Surrogate-model predictions:

[ML-r²SCAN+rVV10] Y2La3Se7 (C2/m): formation energy = -2.28 eV/atom
[ML-r²SCAN+rVV10] amorphous Sn46Te31Se23 (remark: a learned potential made the glass): mass density (ρ) = 5.71 g/cm^3
[ML-rev-vdW-DF2] Gd2TeI2 (P63/mmc): predicted bandgap = 0.00 eV
[ML-r²SCAN] Ag4CeCa3RbH6F18 (P312): predicted bandgap = 0.96 eV
[ML-r²SCAN] amorphous SiO2/HfO2 with an oxide layer of 75% Zr and 25% Ti (remark: a learned potential made the glass; this method failed a lab check; the HfO2 is largely crystalline): shift in threshold voltage = -0.063 V
[ML-r²SCAN+rVV10] Ga2Ca2Ba2GeAs6 (R3c): isotropic average of the lattice thermal conductivity tensor at room temperature without isotopic disorder (phonon Boltzmann equation, r2SCAN meta-GGA) = 1.30 W m⁻¹ K⁻¹
[ML-PBEsol] ScTmBa6S2O2 (P21/c): room-temperature resistivity = 97 uOhm cm
[ML-r²SCAN+rVV10] Pb3Sb2Te6 (Cmcm) (remark: without LO-TO splitting): highest-frequency Γ mode without LO–TO splitting = 150 cm^-1
[ML-r²SCAN] W5Cu5Zn7TaHf (Imm2): predicted bandgap = 0.00 eV
[ML-r²SCAN with HSE06's shift] melt-quenched amorphous SiAlNaInOx (Si:Al:Na:In = 36:22:22:20) (remark: a learned potential made the glass; this method failed a lab check): predicted Tauc bandgap Eg = 4.27 eV
[ML-r²SCAN] SnZrMg14 (Amm2), (010) face: work function φ = 3.66 eV
[ML-r²SCAN] WV8In7C28 (C2): shear modulus = 83 GPa